Estimates, from a fitted model

Inset: Mg₁.₁₉Cd₁.₈₁P₂; ML-estimated forbidden gap = 1.84 electronvolts.
Inset: InAs₀.₆₂P₀.₃₈; ML-estimated forbidden gap = 0.69 electronvolts.